Estimates, from a fitted model

Columns: ML-estimated lattice constant a [angstroms]; ML-estimated room-temperature thermal conductivity [W/(m K)]
R3m Ti4Ga17Pt is 7.17 13.1
I4/mmm Ca0.2Sr0.8Co1.96As2 is 3.980 12.7
P6/mmm Co4SiSm is 5.054 14.3
R-3 Cu0.45Zn0.55TiO3 is 5.314 2.81
I41/a Nd2Se9Br6 is 9.39 0.73
Fd-3m MgCr1.93Rh0.07O4 is 8.48 9.9
Pn-3m Mg2.99Zn0.01P2 is 9.36 5.1
P63 CsV3S2O12 is 7.84 2.07
P4/nmm SnV0.15I0.85F is 7.04 0.71
P-3m1 Ba2EuMnTa2O9 is 5.109 1.93
Pm-3m Li0.02Zn0.98Cu is 3.143 166
R3c La4Ni6W9O36 is 7.19 2.78
P4/nmm LaPPd3 is 5.072 13.8
P31c Rb4BaP6O18 is 9.83 1.13
I213 Hg3I2O2 is 9.02 0.52
P63/mmc Rb3Sb0.95O0.05 is 7.23 0.65
R-3m Ba3SnGaSSe is 7.90 0.75
Fm-3m Sm0.4Y0.6S is 5.328 25.0
Pm-3m BaZnH3 is 4.341 3.92
R3 LiMgB3H12 is 8.19 3.54
I4/mmm K2HgS2 is 4.870 1.28
I4/mmm PrAl2Te2 is 4.327 14.2
P63/m Sr2Gd3Ti3O12F is 5.350 1.41
Pm-3m EuIr is 3.738 11.6
I4/mmm EuPt2Sn2 is 4.592 18.4
I-43m Co1.76Ni0.24Zn11 is 10.14 31.8
I4/mmm Ga2Os is 3.494 8.2
R-3c La9Fe7O27 is 5.170 4.48
P4/nmm NiBiTeO is 3.836 7.6
Fm-3m Cr0.4Ni5.6 is 5.517 49.4
R3 Ca2La3AgF3 is 6.299 14.7
I41md YbPrGa is 6.46 1.99